Approximate values from a learned model for real and hypothetical materials:

Ta$_2$Mg$_7$ in No. 162 | ML-DFT-r2SCAN | maximum Drude plasma frequency: 4.12 eV
SrInAl3 in I4mm | ML-DFT-r2SCAN | maximum Drude plasma frequency: 4.96 eV
Au$_3$Cd$_8$S in No. 166 | ML-r2SCAN+rVV10 | maximum Drude plasma frequency: 5.39 eV
SnCo$_5$Fe$_2$ in No. 99 | ML-DFT-r2SCAN | maximum Drude plasma frequency: 5.53 eV
YNi2Al2 in I4/mmm | ML-DFT-r2SCAN | maximum Drude plasma frequency: 6.07 eV
Co$_2$ScSeN in No. 63 | ML-DFT-r2SCAN | maximum Drude plasma frequency: 2.12 eV
Rh$_9$Os$_3$Ir$_9$Ti$_4$Zr$_6$ in No. 139 | ML-DFT-r2SCAN | maximum Drude plasma frequency: 4.56 eV
TaHf$_4$C$_4$ in No. 1 | ML-DFT-r2SCAN | maximum Drude plasma frequency: 3.70 eV